The (01-12) face of scandium titanium oxide (Sc2Ti2O7) (space group P3_121, No. 152) was studied in ML-DFT (r2SCAN), where its γ_surf equals 1.03 J/m^2. The (0001) face of Ca-La-Ni compound Ca2LaNi5 (space group P-3m1, No. 164) was studied in ML-DFT (PBEsol), where its γ_surf equals 0.45 J/m^2.